Estimates, from a fitted model

For each compound: ML-estimated formation enthalpy [eV atom⁻¹]; ML-estimated volume modulus [GPa]; ML-estimated Debye temperature [kelvins]
CeOF: -4.15 120 380
BMg2: -0.09 67 580
P0.81Pb0.19: -0.07 35 240
K2As (space group P4/nmm): -0.53 19 210
Zr2Sm2S7: -2.08 80 310
CrAs1.72Se0.28: -0.32 100 340
Tb4NiH2O8: -2.95 130 400
PdY: -0.86 90 240
RbInO2: -1.82 100 360
MnNa2O3 (space group C2/m): -1.95 90 520
PSc3S6 (space group C2): -1.67 56 340
CsPO3 (space group R3m): -2.56 21 210
Sn2TeO5: -1.57 80 320
VGe2O4: -1.91 75 380
GaLa5Sb6Se5O19: -2.18 69 300
MgGa2Cu: -0.19 76 330
NiSr2N3: -0.66 79 370
Y5O4 (space group R-3m): -2.84 130 430
NaZn: -0.01 21 210
AlEu3H9: -0.56 41 350
Ga3Na5Xe2F18: -2.54 38 290
SnAg: -0.01 62 190
Fe3TeO6: -1.50 110 410
Nb2SiH4Cl10: -1.12 11 180
Ba3Fe2Si3O12 (space group Ia-3d): -2.96 110 480
H4BO (space group Pbcm): -0.57 12 320
TiRb2F6: -3.44 24 250
AlLa3B4O12: -3.36 140 510
SnTeI: -0.30 19 130
GeSb2: -0.03 40 210
PPd2: -0.52 150 200
Tl2La (space group P63/mmc): -0.46 51 160